Crystal, Symmetry, Case, Theory, Remark, Result
amorphous SiO2/HfO2 with an oxide layer of 75% Ho and 25% Te, -, -, ML-r2SCAN, a learned potential made the glass; this method failed a lab check; the HfO2 is largely crystalline, threshold shift -0.391 V
Rh5Ca6O15, R32, -, ML-r²SCANh, -, formation energy -2.03 eV/atom
K8O3Br2, C2/m, "neutral vacant O site, at the O-rich extreme", ML-r2SCAN, -, formation energy 3.41 eV
TaRb2Cl4F2, C2/m, (11-1) facet, ML-r²SCAN+rVV10, -, surface energy 0.19 J/m2